Formula, Space group, Case, Method, Remark, Result
wurtzite-kesterite Ag2ZnSiS4, -, -, ML-r²SCAN, -, r2SCAN electronic dielectric constant 5.76
MgAu2Zn6, No. 12, -, ML-r²SCAN, -, ħω_p 7.21 eV
Pd(111) on Mo-ended MoC(0001) (tungsten carbide structure), -, -, ML-r²SCAN+rVV10, this method failed a lab check, W_sep 5.07 J/m2
Pt2TeSe6, C2/m, -, ML-r²SCAN+rVV10, -, G-modulus 20.9 GPa
Pd2Pt, No. 12, -, ML-r²SCAN, -, G-modulus 57 GPa
Ti2Lu3Co4RhGe5, No. 119, -, ML-HSE, -, predicted band-gap energy 0.47 eV
Ca2Zr7O16, No. 148, "(0001) slab, from the bulk band edges", ML-HSE, -, valence band maximum below the vacuum level 7.36 eV
"non-crystalline SiO2–MgO–Al2O3 (48.4 mol% SiO2, 44.1 mol% MgO, 7.5 mol% Al2O3)", -, -, an ML model of a learned potential, -, density (d) 2.61 g/cm³